Estimates, from a fitted model

# ML-estimated heat of formation [eV/atom]; ML-estimated volume per atom [Å³]; ML-estimated melting point [K]; ML-estimated Debye temperature Θ_D [K]; ML-estimated thermal conductivity κ [W/(m K)]
Pd$_3$Rh 0.04 14.5 1700 317 70
YIr$_3$ -0.56 17.3 2200 197 11
BaAgSeF -2.23 22 1400 229 1.2
VTe$_{0.1564}$Se$_{0.8865}$ -0.87 17.9 1800 310 3.6
Hg$_2$C$_6$ 0.50 15.7 1000 223 27
FeNi$_2$MoO$_6$ -1.64 10.4 1500 442 3.6
RbAlH$_4$ -0.29 17.6 500 235 2.6
Zr$_{0.96}$Sc$_{0.04}$O$_{1.9259}$ -3.82 11.4 2700 585 5.5
MgSb -0.37 27 1000 248 2.9
ZnBr -0.95 27 640 158 3.2
CsTcO$_4$ -1.78 21 820 170 1.5
LiAu3O2F6 -1.12 13.5 630 195 1.6
ScCo$_5$ -0.20 12.9 1600 414 30
Ba(TaO3)2 -3.24 13.7 2200 394 2.5
ZnS0.9Ge0.1 -0.93 19.8 1600 338 4.5